Properties predicted by machine learning for known or invented materials (not first-principles results):

crystal & method & remark & result \\
\hline
a-Si–Y–La–Zr–O–N (21.8 at.% Si, 9 at.% Y, 4.1 at.% La, 2.6 at.% Zr, 49.9 at.% O and 12.5 at.% N) & ML-r2SCAN with HSE06's shift & a learned potential made the glass; this method failed a lab check & estimated Tauc gap 4.69 eV \\
a-Zn$_{27}$W$_{9.8}$Zr$_{2.3}$O$_{60.9}$ & ML-r2SCAN+rVV10 & a learned potential made the glass & Young's modulus 68 GPa \\